Rough figures, taken from calculations and perturbed at random

| Formula | Space group | System | Theory | Remark | (+/-) thermodynamic transition level below the conduction band edge [eV] |
|---|---|---|---|---|---|
| monoclinic HfO2 | P21/c | Sr on Hf's site next to interstitial H | approximate HSE06 hybrid DFT | the host may rearrange around Sr_Hf–H_i(+1) | 4.72 |